Learned estimates of DFT results for real and hypothetical materials (not first-principles results).

We ran ML-r²SCAN+rVV10 on a monoclinic Ni₃Sn₄ (001)/hexagonal Ti₅Si₃ (101̄0) junction and found that its contact potential difference Φ(Ni₃Sn₄) − Φ(Ti₅Si₃) is 0.69 eV.
When a tetragonal Ba₂Nb₅O₉ (001)/perovskite Ti₃AlC (100) junction is calculated with ML-r²SCAN+rVV10, the contact potential difference Φ(Ba₂Nb₅O₉) − Φ(Ti₃AlC) is -1.27 eV.
We ran ML-r²SCAN+rVV10 on a tetragonal TiAlN₂ (001) [rock salt (100)]/1T-PdTe₂ (0001) junction and found that its contact potential difference Φ(TiAlN₂) − Φ(PdTe₂) is -3.12 eV.
When a bcc Mo (111)/rhombohedral Bi₃Se₄ (0001) junction, lattice match 2 is calculated with ML-r²SCAN+rVV10, the contact potential difference Φ(Mo) − Φ(Bi₃Se₄) is -0.82 eV.
We ran ML-r²SCAN+rVV10 on P63/mmc V2AlC(0001) on Fd-3m ZrW2(111) and found that its contact potential difference Φ(V₂AlC) − Φ(ZrW₂) is -0.19 eV.
We ran ML-r²SCAN+rVV10 on a rock-salt HoS (100)/CsCl-type TbZn (110) junction, lattice match 2 and found that its contact potential difference Φ(HoS) − Φ(TbZn) is -1.27 eV.
When a hexagonal YCu₅ (101̄0)/hexagonal WC (101̄0) junction is calculated with ML-r²SCAN+rVV10, the contact potential difference Φ(YCu₅) − Φ(WC) is -1.78 eV.
We ran ML-r²SCAN+rVV10 on I41/amd YSi2(001) on P-6m2 WC(10-11) and found that its contact potential difference Φ(YSi₂) − Φ(WC) is 0.32 eV.
When a hexagonal TaB₂ (101̄1)/fcc Co (100) junction, lattice match 4 is calculated with ML-r²SCAN+rVV10, the contact potential difference Φ(TaB₂) − Φ(Co) is 0.03 eV.
We ran ML-r²SCAN+rVV10 on a cubic ScAl₃ (111)/cubic CoSi₂ (110) junction and found that its contact potential difference Φ(ScAl₃) − Φ(CoSi₂) is -0.59 eV.
When a TiSi₂ (111) [Fddd]/MAX-phase Zr₂InN (0001) junction is calculated with ML-r²SCAN+rVV10, the contact potential difference Φ(TiSi₂) − Φ(Zr₂InN) is -0.03 eV.
We ran ML-r²SCAN+rVV10 on Pm-3m TiIr3(111) on I4/mcm CuAl2(110) and found that its contact potential difference Φ(TiIr₃) − Φ(CuAl₂) is 0.62 eV.
We ran ML-r²SCAN+rVV10 on a hexagonal NbSe₂ (0001)/bcc Ta (110) junction, lattice match 2 and found that its contact potential difference Φ(NbSe₂) − Φ(Ta) is 0.81 eV.
When a cubic ScAl₃ (111)/cubic PtSn₂ (111) junction is calculated with ML-r²SCAN+rVV10, the contact potential difference Φ(ScAl₃) − Φ(PtSn₂) is 0.05 eV.
When a fcc Ac (110)/cubic Ir (100) junction is calculated with ML-r²SCAN+rVV10, the contact potential difference Φ(Ac) − Φ(Ir) is -2.82 eV.
When a tetragonal PdHg (101)/cubic La (100) junction is calculated with ML-r²SCAN+rVV10, the contact potential difference Φ(PdHg) − Φ(La) is 1.88 eV.
When Pm-3m PrHg(110) on I4/m Nb4N5(001) is calculated with ML-r²SCAN+rVV10, the contact potential difference Φ(PrHg) − Φ(Nb₄N₅) is 0.21 eV.
We ran ML-r²SCAN+rVV10 on a hexagonal TaS₂ (0001)/FeB-type ZrGe (110) junction and found that its contact potential difference Φ(TaS₂) − Φ(ZrGe) is 2.20 eV.
We ran ML-r²SCAN+rVV10 on I41/amd Zr9S2(001) on Fm-3m Cu(100), fit 3 and found that its contact potential difference Φ(Zr₉S₂) − Φ(Cu) is -1.00 eV.
We ran ML-r²SCAN+rVV10 on an orthorhombic FeB (001)/orthorhombic Cr₃C₂ (001) junction, lattice match 2 and found that its contact potential difference Φ(FeB) − Φ(Cr₃C₂) is -0.04 eV.
When a δ-NbN (100)/hexagonal Ho (0001) junction is calculated with ML-r²SCAN+rVV10, the contact potential difference Φ(NbN) − Φ(Ho) is -0.24 eV.
When Im-3m Li(110) on Fm-3m Au(100), fit 3 is calculated with ML-r²SCAN+rVV10, the contact potential difference Φ(Li) − Φ(Au) is -1.88 eV.
When a tetragonal Fe₂B (001)/tetragonal Ni₂B (101) junction is calculated with ML-r²SCAN+rVV10, the contact potential difference Φ(Fe₂B) − Φ(Ni₂B) is 0.36 eV.
We ran ML-r²SCAN+rVV10 on a monoclinic Pt₅Se₄ (001)/cubic HfN (100) junction and found that its contact potential difference Φ(Pt₅Se₄) − Φ(HfN) is 3.13 eV.